Properties predicted by machine learning for materials that may not exist

InxGa1−xAs (x = 0.4375)/InxAl1−xAs (x = 0.375) interface grown on InAs(001) by ML-HSE06 with spin–orbit coupling (remark: this method failed a lab check) -> hole barrier from the first layer into the second 0.29 eV
InxGa1−xSb (x = 0.5)/InxAl1−xSb (x = 0.5) interface grown on InP0.5625Sb0.4375(110) by ML-HSE06 with spin–orbit coupling (remark: this method failed a lab check) -> hole barrier from the first layer into the second 0.22 eV
Si1−xGex (x = 0.875)/Ge interface grown on GaAs(001) by ML-HSE06 with spin–orbit coupling (remark: this method failed a lab check) -> hole barrier from the first layer into the second -0.11 eV
Al0.375Ga0.625P0.5Sb0.5/InxAl1−xAs (x = 0.375) interface grown on InP(001) by ML-HSE06 with spin–orbit coupling (remark: this method failed a lab check) -> hole barrier from the first layer into the second 0.44 eV
In0.8125Ga0.1875As0.9375P0.0625/In0.625Al0.125Ga0.25As0.6875Sb0.3125 on GaAs0.4375Sb0.5625(001) by ML-HSE06 with spin–orbit coupling (remark: this method failed a lab check) -> hole barrier from the first layer into the second -0.32 eV
InxAl1−xSb (x = 0.9375)/Cd0.6875Mg0.3125Se0.125Te0.875 interface grown on InAs0.1875Sb0.8125(001) by ML-HSE06 with spin–orbit coupling (remark: this method failed a lab check) -> hole barrier from the first layer into the second 0.93 eV
Si1−xGex (x = 0.875)/Si1−xGex (x = 0.5625) interface grown on Si(001) by ML-HSE06 with spin–orbit coupling (remark: this method failed a lab check) -> hole barrier from the first layer into the second 0.33 eV
ZnSe1−xTex (x = 0.125)/AlAs0.4375P0.3125Sb0.25 interface grown on GaAs(110) by ML-HSE06 with spin–orbit coupling (remark: this method failed a lab check) -> hole barrier from the first layer into the second -0.63 eV
InP/In0.125Ga0.875As0.8125P0.1875 on GaAs(001) by ML-HSE06 with spin–orbit coupling (remark: this method failed a lab check) -> hole barrier from the first layer into the second -0.24 eV
In0.1875Al0.1875Ga0.625Sb/CdSe interface grown on GaSb(110) by ML-HSE06 with spin–orbit coupling (remark: this method failed a lab check) -> hole barrier from the first layer into the second 1.51 eV
In0.625Al0.375As/In0.125Al0.875Sb on InAs(001) by ML-HSE06 with spin–orbit coupling (remark: this method failed a lab check) -> hole barrier from the first layer into the second -0.43 eV
InxGa1−xAs (x = 0.125)/In0.8125Al0.1875As0.9375P0.0625 interface grown on GaAs(001) by ML-HSE06 with spin–orbit coupling (remark: this method failed a lab check) -> hole barrier from the first layer into the second -0.10 eV
HgO/In0.375Ga0.625N on GaN(0001) by ML-HSE06 with spin–orbit coupling (remark: this method failed a lab check) -> hole barrier from the first layer into the second 0.14 eV
GaAs/Zn0.9375Mg0.0625S0.75Te0.25 on GaAs(001) by ML-HSE06 with spin–orbit coupling (remark: this method failed a lab check) -> hole barrier from the first layer into the second 0.71 eV
CdS1−xTex (x = 0.25)/InAs interface grown on In0.625Al0.375As(001) by ML-HSE06 with spin–orbit coupling (remark: this method failed a lab check) -> hole barrier from the first layer into the second -0.71 eV
AlAs0.8125Sb0.1875/GaAs0.25P0.75 on GaAs(001) by ML-HSE06 with spin–orbit coupling (remark: this method failed a lab check) -> hole barrier from the first layer into the second 0.02 eV